Compound, Space group, System, Method, Ionization potential [eV]
Na2CdGeS4, Pmn21, "(110) surface, from the bulk band edges", ML-HSE, 5.6